Estimated by a model fitted to DFT

Compound	Symmetry	Case	Theory	Remark	Result
monoclinic HfO2	P21/c	Ti on Hf's site next to interstitial Cu	ML-HSE06	shallow levels aren't counted	trap level Et − Ev (-1/-2) 5.28 eV
monoclinic zirconium(IV) oxide	-	calcium-phosphorus pair (Ca_Zr–P_Zr)	estimated HSE06	shallow levels aren't counted	trap level Et − Ev (-1/-3) 4.51 eV
4H-carborundum	P6_3mc	fluorine-tin pair (F_C–Sn_Si)	ML-estimated HSE06	shallow levels aren't counted	trap level Et − Ev (+3/+1) 0.82 eV